Surrogate-model predictions for real and hypothetical materials (not first-principles results):

ML-DFT (r2SCAN) predicts that Lu5Pb3Ge in Cmc21 has a ħω_p of 1.98 eV.

ML-r2SCAN+U gives orthorhombic lutetium nickelate a ħω_p of 1.95 eV.

ML-DFT (r2SCAN) predicts that Rh2TiHf in Fm-3m has a ħω_p of 5.52 eV.

ML-DFT (r2SCAN) predicts that Zr6VRh5 in Immm has a ħω_p of 3.17 eV.

ML-DFT (r2SCAN) gives Ta2VB4 in Immm a ħω_p of 5.03 eV.

ML-DFT (r2SCAN) gives Na15Sn4 in I-43d a ħω_p of 1.33 eV.

ML-DFT (r2SCAN) gives BeRh6Sr in P4/mmm a ħω_p of 4.51 eV.

ML-DFT (r2SCAN) gives Sc2TiSi8Ni13 in P4/mmm a ħω_p of 3.04 eV.